Estimates, from a fitted model

At ambient conditions the ML-estimated band gap E_g of GaTlY4S9 is 2.42 eV. At ambient conditions the ML-estimated band gap E_g of Cu1.85Zn1.1Sn0.9Hf0.1S4.1 is 1.58 eV.